Predictions of a model fitted to DFT (not first-principles results)

Calculations on HfZr₂B₆ (space group P6/mmm) with ML-DFT (r2SCAN) yield a plasma frequency of 4.62 eV. With ML-DFT (r2SCAN), we obtain for Sr₂LiIn₈Ru (space group Cmcm) a plasma frequency of 3.66 eV.